formula	theory	remark	electron barrier [eV]
Si–Pr0.8B0.2O1.5 interface	ML-r2SCAN with hybrid band edges	a learned potential made the glass; this method failed a lab check; 4f levels left out	2.0